According to ML-r2SCAN+rVV10, Al33Se67 glass (remark: a learned potential made the glass) has a formation energy of -0.72 eV/atom. At the ML-HSE06 with spin–orbit coupling level, the InGaAs (In content 93.75%)/In0.1875Al0.8125As0.125Sb0.875 heterojunction, (110) orientation, at the in-plane lattice constant of Al0.875Ga0.125Sb (remark: this method failed a lab check) shows an electron barrier from the first layer into the second of 1.55 eV. At the ML-r2SCAN+rVV10 with HSE06 band edges level, LaGaO3 (001) [Pnma] on LuN (100) [Fm-3m] shows a valence offset (film less substrate) of -3.10 eV. According to ML-r2SCAN, magnesium hafnium nitride (Mg4HfN4) (Pbam) has an energy of formation of -1.12 eV/atom. According to ML-HSE06 with spin–orbit coupling, In0.5Al0.125Ga0.375As/AlAs0.8125Sb0.1875 on InP(001) (remark: this method failed a lab check) has an electron barrier from the first layer into the second of 0.54 eV. At the ML-r2SCAN+rVV10 level, a (11-22) slab of TlSbTe2 (P-3m1) shows an ionization energy of 4.56 eV. At the ML-HSE06 with spin–orbit coupling level, the In0.25Ga0.75As0.6875Sb0.3125/In0.4375Al0.375Ga0.1875As heterojunction, (110) orientation, at the in-plane lattice constant of GaAs0.5625Sb0.4375 (remark: this method failed a lab check) shows a hole barrier from the first layer into the second of 0.56 eV. At the ML-r2SCAN level, the amorphous SiO2/crystalline PdMoN2 interface (remark: a learned potential made the glass; this method failed a lab check) shows an effective work function of 4.23 eV.